Estimates, from a fitted model

Each compound, then its ML-estimated elastic stiffness constant C11 [GPa]
Mn₃.₅Sn₀.₅ 135
La0.8Y0.2Zn2Sn2 106
SiSn₃ 84
Mn₂.₄₃Fe₀.₄₇Ca₀.₁₂Al₁.₉₈Ti₀.₃Si₂.₇O₁₂ (Ia-3d, no. 230) 300
CsBaF3 66
Fe₀.₃Mn₀.₇ 171
InAsO4 189
Pt₂Sn₅ 160
CdY₁.₆Sc₀.₄Te₄ 62
manganese disilicide (MnSi₂) 332
KLiSeO₄ 50
NbHfPd (Im-3m) 218
Cr₀.₉₆V₀.₀₄ 354
KBaF₃ 77
Nd₀.₉₂La₀.₀₈ 53
Ga₂Mo 234
hafnium(II) oxide (HfO) 399
LiBrO3 67
CaV₀.₇Ti₀.₃O₂.₉₃ 287
Y₅Si₁₁ 131
Sr₆Al₂Ge₂O₅ 124
AgPrF₄ (P-6, no. 174) 125
Mo₃As₆.₆₇Te₀.₃₃ 251
Zn₀.₆₆₆Co₀.₀₇₄Fe₀.₁₈Mg₀.₀₈Al₁.₉₉O₄ 291